Surrogate-model predictions

Calculations on the first-neighbour pair formed by Al substituting for C and the H interstitial in 3C-SiC (F-43m) with ML-HSE06 yield a binding energy of the +2 complex of 0.6 eV.

With surrogate HSE06, we obtain for one Lu atom in place of a host Hf atom in the first coordination shell of a single Co interstitial in monoclinic HfO2 (P21/c) a binding energy of the complex formed via Lu_Hf(-1) + Co_i(-1) → Lu_Hf–Co_i(-2) of 0.02 eV.

Calculations on a complex of a K atom occupying an Al site and interstitial Mn in θ-Al2O3 with estimated HSE06 yield an energy gain upon K_Al(-2) + Mn_i(+1) → K_Al–Mn_i(-1) of 1.63 eV.

Calculations on the Hf_Si-Be_i complex in alpha-quartz SiO2 (P3221) with ML-HSE06 yield a complex binding energy with E_F at mid-gap of 0.35 eV.